{"formula": "orthorhombic AgCaLaS₂Se", "sg": "Imm2, No. 44", "case": "temperature: 300", "xc": "ML-DFT (r2SCAN)", "directionally averaged lattice thermal conductivity κ_l at 300 K for a monoisotopic composition (Peierls–Boltzmann equation, r2SCAN) [W m-1 K-1]": 1.3}
{"formula": "monoclinic Pb₆S₅Se", "sg": "C2/m, No. 12", "case": "for T = 300 K", "xc": "ML-r²SCAN+rVV10", "isotopically pure lattice thermal conductivity [W m-1 K-1]": 1.3}